Within ML-DFT-r2SCAN, AuGa/4H-SiC(0001) is found to have an interface energy per unit area of 1.57 J/m². Within ML-DFT-r2SCAN, YB2 on AlGaSb2(110) is found to have an interface energy per unit area of 0.72 J/m². ScRh3/GaN(0001) was studied in ML-DFT-r2SCAN, where its interface energy per unit area equals 0.87 J/m². Within ML-DFT-r2SCAN, ScSn2/α-Ga2O3(11-20) is found to have an interface energy per unit area of -3.69 J/m². LaGe/diamond(100) was studied in ML-DFT-r2SCAN, where its interface energy per unit area equals 3.64 J/m². Cr3Si on CdTe(001) was studied in ML-DFT-r2SCAN, where its interface energy per unit area equals 2.03 J/m². Ba/AlGaAs2(001) was studied in ML-DFT-r2SCAN, where its interface energy per unit area equals -1.98 J/m². Within ML-DFT-r2SCAN, Nb3Te/SiGe(110) is found to have an interface energy per unit area of 0.50 J/m². Within ML-DFT-r2SCAN, α-FeSi2/Cd2SeTe(001) is found to have an interface energy per unit area of 1.77 J/m². ZrN/AlP(001) was studied in ML-DFT-r2SCAN, where its interface energy per unit area equals 1.46 J/m². Within ML-DFT-r2SCAN, W2B/InGaP2(110) is found to have an interface energy per unit area of 1.75 J/m². Ti2AlN/ZnO(0001) was studied in ML-DFT-r2SCAN, where its interface energy per unit area equals -4.73 J/m². YAu on α-Ga2O3(11-20) was studied in ML-DFT-r2SCAN, where its interface energy per unit area equals -5.02 J/m². Pd2Ga/Si(100), with interfacial Al was studied in ML-DFT-r2SCAN, where its interface energy per unit area equals 0.42 J/m². Pd2Ga/Si(100), with interfacial H was studied in ML-DFT-r2SCAN, where its interface energy per unit area equals 0.56 J/m². Within ML-DFT-r2SCAN, TiSi2/diamond(110) is found to have an interface energy per unit area of 3.48 J/m². ZrGa/ZnSe(110) was studied in ML-DFT-r2SCAN, where its interface energy per unit area equals -0.19 J/m². Ti5Si3 on ZnO(0001) was studied in ML-DFT-r2SCAN, where its interface energy per unit area equals -2.02 J/m². Nb3Au2 on GaAs(001) was studied in ML-DFT-r2SCAN, where its interface energy per unit area equals 0.56 J/m². Within ML-DFT-r2SCAN, TiC/6H-SiC(000-1) is found to have an interface energy per unit area of 1.07 J/m². Within ML-DFT-r2SCAN, Y2C/6H-SiC(000-1) is found to have an interface energy per unit area of 0.98 J/m². Within ML-DFT-r2SCAN, Ta2AlC/Si(100), with interfacial As is found to have an interface energy per unit area of 0.85 J/m². CaSi/In2AsP(110) was studied in ML-DFT-r2SCAN, where its interface energy per unit area equals -0.52 J/m². PdSb2/Si(100), with interfacial Ag was studied in ML-DFT-r2SCAN, where its interface energy per unit area equals 0.86 J/m². Within ML-DFT-r2SCAN, TaPd2/3C-SiC(100) is found to have an interface energy per unit area of 1.38 J/m². Within ML-DFT-r2SCAN, CoPt/Ga2AsSb(001) is found to have an interface energy per unit area of 0.37 J/m². Within ML-DFT-r2SCAN, AuCu3/InP(110) is found to have an interface energy per unit area of 0.83 J/m². Within ML-DFT-r2SCAN, YAs/Ga2AsP(001) is found to have an interface energy per unit area of 0.83 J/m². Within ML-DFT-r2SCAN, InP3/GaP(110) is found to have an interface energy per unit area of 0.85 J/m². ScPd3 on GaN(0001) was studied in ML-DFT-r2SCAN, where its interface energy per unit area equals 1.13 J/m². Within ML-DFT-r2SCAN, Ag3Sb/ZnO(0001) is found to have an interface energy per unit area of 0.93 J/m². Within ML-DFT-r2SCAN, YRh5/6H-SiC(0001) is found to have an interface energy per unit area of -0.44 J/m².